# Output of a DFT surrogate for possibly hypothetical materials

At the ML-r2SCAN+rVV10 level, CsBaPSe4 (Pnma) shows a Poisson's coefficient ν of 0.30.